Estimates from a network trained on simulations for materials that may not exist (not calculations)

AcAl5Ir2 in Immm, No. 71, neutral Ir vacancy, μ_Ir at the Ir-rich limit; ML-DFT-r2SCAN; formation energy 3.30 eV